Paired Ru-on-Rh and Rh-on-Ru antisites in ScZrRuRh [No. 99] (charge: 0) was studied in ML-r²SCAN, where its formation energy of a close antisite pair equals 0.1 eV. Within ML-r²SCAN, Th₂Al₆Ni₂Ag₇Rh₂ [No. 8] is found to have a resistivity ρ at 300 K of 27 micro-ohm cm. A neutral O vacancy defect (Va_{O}) in TlSr₂GaV₂O₁₀ [No. 2] (oxygen-rich environment) was studied in ML-B3LYP, where its E_f equals 1.6 eV. Within ML-r²SCAN, a neutral Ni vacancy defect (VNi) in Lu₁₅Co₁₉Ni₁₄ [No. 160] (nickel-rich environment) is found to have an E_f of 0.4 eV. Within ML-r²SCAN, a neutral Ge vacancy defect (VGe) in LiGeTaO₅ [No. 15] (germanium-rich environment) is found to have an E_f of 9.4 eV. Within ML-r²SCAN, the (201) surface of Ca7Si3C2 [Cmmm] is found to have a surface energy γ of 0.7 J/m². Ta₅Zn₉Ni [No. 189] was studied in ML-r²SCAN+rVV10, where its shear modulus equals 87 GPa. Within ML-r²SCAN+rVV10, amorphous Hf₀.₄₁La₀.₃₂Al₀.₂₇O₁.₇₀₅ (remark: a learned potential made the glass) is found to have a ΔEf of -3.6 eV per atom. RbHg₄In₂Ga₃Se₆S₆ [No. 1] was studied in ML-r²SCAN (remark: without LO-TO splitting), where its highest optical phonon frequency at Γ equals 345 cm⁻¹. GeAsSe(001) (Pnna)/BN(0001) (P6₃/mmc) was studied in ML-r²SCAN+rVV10 (remark: this method failed a lab check), where its ideal work of separation (W_sep) equals 0.3 J/m². Within ML-r²SCAN+rVV10, a SrPb₂O₃(010) slab [No. 54] (from the bulk band edges) is found to have an ionization potential (IP) of 5.2 eV. Within ML-HSE, amorphous Si₀.₅₅Mg₀.₄₅O₁.₅₅ (remark: a learned potential made the glass) is found to have an estimated band gap including tail states of 5.4 eV. Within ML-r²SCAN+U+rVV10, Na₂VCl₄F₂ [No. 12] is found to have an effective mass of a hole (m*h) of 6 mₑ. Within ML-HSE, the (011) surface plane of NH₄AlBP₂O₈(OH) [No. 14] (from the bulk band edges) is found to have an ionization potential (IP) of 8.7 eV. Within ML-r²SCAN, the (02-21) surface of NbNi6 [R-3m] is found to have a surface energy γ of 2.5 J/m². Within ML-r²SCAN+rVV10, a Hg₃BeSe₄(110) slab [No. 31] is found to have an ionization potential (IP) of 5.6 eV. Within ML-PBEsol+U, ScTiMoO₆ [No. 102] is found to have a static dielectric constant κ of 102. Within ML-r²SCAN, largely disordered Zn₃Nb on ZrO₂ (remark: a learned potential made the glass; this method failed a lab check) is found to have an effective work function of the metal on the dielectric of 3.8 eV. Within ML-r²SCAN+rVV10, a Cd(0001)/SrO(001) stack (remark: this method failed a lab check) is found to have a separation work of 0.7 J/m². Within ML-HSE, YPO₄ [No. 14] is found to have an estimated band gap Eg of 7.7 eV. Within ML-HSE, ScInGeS₄ [No. 4] is found to have an estimated band gap Eg of 1.9 eV. the β-Al₀.₅In₀.₂₅Ga₁.₂₅O₃/β-(AlₓGa₁₋ₓ)₂O₃ (x = 0.625) interface (substrate: β-Ga₂O₃(001)) was studied in an ML model of a dielectric-dependent hybrid with spin–orbit coupling (remark: this method failed a lab check), where its CBM of β-Al₁.₂₅Ga₀.₇₅O₃ relative to β-Al₀.₅In₀.₂₅Ga₁.₂₅O₃ equals 0.9 eV. Within ML-r²SCAN+U, a neutral O vacancy defect (Va_{O}) in TiVO₄(NO₃) [No. 11] (oxygen-rich environment) is found to have an E_f of 0.8 eV. KIn₂F₇ [No. 111] was studied in ML-PBE0, where its static dielectric constant κ equals 7. Sc₀.₉Fe₀.₁O₁.₅ on a GaN substrate was studied in ML-r²SCAN with hybrid band edges (remark: a learned potential made the glass; this method failed a lab check), where its conduction-band offset ΔEc (Sc₀.₉Fe₀.₁O₁.₅ relative to GaN) equals 1.6 eV. Pd₂Si(101̄0) (P6̄2m)/CdSiAs₂(110) (I4̄2d) was studied in ML-r²SCAN+rVV10 (remark: this method failed a lab check), where its ideal work of separation (W_sep) equals 1.6 J/m². Within ML-r²SCAN, Cu as a dilute alloying solute in Ti [No. 194] is found to have a solution enthalpy referenced to the pure solute element of 0.4 eV. Within ML-HSE06 with spin–orbit coupling, the InP/In₀.₁₂₅Al₀.₂₅Ga₀.₆₂₅P interface (substrate: GaP(110)) (remark: this method failed a lab check) is found to have a CBM of In₀.₁₂₅Al₀.₂₅Ga₀.₆₂₅P relative to InP of 0.6 eV. SrCu₂O₂ [No. 141] was studied in ML-HSE, where its clamped-ion dielectric permittivity ε(∞) equals 4.7. Within ML-r²SCAN+rVV10, Cs₂NaP [No. 194] is found to have an effective mass of a hole (m*h) of 3.0 mₑ. amorphous Ti81Zr19 oxide was studied in ML-r²SCAN+rVV10 (remark: a learned potential made the glass), where its ΔEf equals -3.4 eV per atom. Within ML-r²SCAN+rVV10, Na2Cd3Br8 [C2/m] is found to have an electron band mass of 0.3 mₑ.